Compound & Symmetry & Case & Theory & Remark & Result \\
\hline
body-centered cubic molybdenum & - & single gallium impurity atom & ML-r²SCAN & - & solution enthalpy referenced to the pure solute element -0.2 eV \\
RuAs2 & Pnnm & neutral Ru vacancy, Ru-rich & ML-r²SCAN & - & defect formation enthalpy ΔH$_f$ 3.3 eV \\
In$_2$Ca$_3$Si$_3$O$_{12}$ & #230 & Li atom occupying a Ca lattice site (Li$_{Ca}$) & ML-DD-RSH-CAM & further charges may be stable & (+/0) defect level above the top of the valence band 1.1 eV \\
InAlP (In fraction 0.625)/Al$_{0.5625}$Ga$_{0.4375}$As$_{0.6875}$P$_{0.3125}$ interface, pseudomorphic on GaAs(001) & - & - & ML-HSE06 with spin–orbit coupling & this method failed a lab check & valence band offset E$_v$(In$_{0.625}$Al$_{0.375}$P) − E$_v$(Al$_{0.5625}$Ga$_{0.4375}$As$_{0.6875}$P$_{0.3125}$) -0.2 eV \\